Surrogate-model predictions

Calculations on Al replacing Si adjacent to Sn replacing Si in 3C-carborundum with ML-HSE06 yield a binding energy (positive if they attract) (Al_Si(-1) + Sn_Si(0) → Al_Si–Sn_Si(-1)) of -0.05 eV.
Calculations on Cl on Si's site next to Ga on Si's site in diamond cubic Si (space group Fd-3m) with surrogate HSE06 yield a binding energy (positive if they attract) (Cl_Si(+1) + Ga_Si(-1) → Cl_Si–Ga_Si(0)) of 1.38 eV.
Calculations on As replacing Ga adjacent to Sc replacing Ga in β-gallia (space group C2/m, monoclinic) with ML-estimated HSE06 yield a binding energy (positive if they attract) (As_Ga(+2) + Sc_Ga(0) → As_Ga–Sc_Ga(+2)) of 0.1 eV.
Calculations on Cu migration by the interstitial mechanism in HfO2 (space group Pca21) (polar orthorhombic, charge 0) with ML-estimated r²SCAN yield a migration barrier of 1.21 eV.